Wherever a method is named below, the value is a machine-learned estimate of what it would give, not a calculation or measurement. Some random noise has been added.

Density functional theory with ML-estimated r2SCAN puts the relaxed adhesion energy (work per area to split the interface, minimized over which surface keeps the impurity) for Cr(110) on anti-CdI2-type Ta2C(0001) with 10.9 Ti atoms per square nanometre where the two meet (remark: not checked against measurements) at 4.3 J/m2.
For the interface between Fe(110) and Co-ended CoSi(111) (FeSi structure) containing a sheet density of 3.0e14 P atoms per cm² (remark: this method has passed no lab check, and failed one on pairs that react), the work of adhesion (energy per area to part the interface into relaxed surfaces, leaving the impurity where the energy is lower) expected from ML-estimated r2SCAN+rVV10 is about 2.8 J/m2.
The relaxed film-substrate work of separation that ML-estimated r2SCAN assigns to the Ni(001)-on-VC(001) (rock salt structure) interface carrying P impurities at 1.2e15 cm⁻² (remark: not checked against measurements) is 0.5 J/m2.
ML-estimated r2SCAN+rVV10 puts the work of separation (relaxed separated slabs minus the joined interface, per unit area, with the impurity on its preferred side) for the Al3Sc(111)/TaSi2(0001) (C40 structure) boundary decorated with S at a coverage of 0.83 ML (remark: this method has passed no lab check, and failed one on pairs that react) at 1.9 J/m2.
The relaxed work of separation obtained with ML-estimated r2SCAN for the Ta(110)/In2O3(110) (bixbyite structure) junction incorporating B at an areal density of 6.9 nm^-2 (remark: not checked against measurements) is 2.3 J/m2.
Checked the ML-estimated r2SCAN+rVV10 relaxed separation work for La(001) on anti-CdI2-type Nb2C(01-11) with 0.50 ML of F between them (remark: this method has passed no lab check, and failed one on pairs that react) and got 2.3 J/m2.
The ML-estimated r2SCAN+rVV10 number for the relaxed separation work (lower of the values for leaving the impurity on the film or on the substrate) of Ag(001)/MgF2(110) (rutile structure) with 4.0e14 atoms/cm² of C between film and substrate (remark: this method failed a lab check: a work of adhesion's change between two substrates) is about 0.4 J/m².
Note on RuAl(110) bonded to fluorite-type CaF2(110) with 6.0 S atoms per square nanometre in between (remark: not checked against measurements): relaxed work of separation (impurity left on the energetically preferred surface) with ML-estimated r2SCAN is 0.47 J/m2.
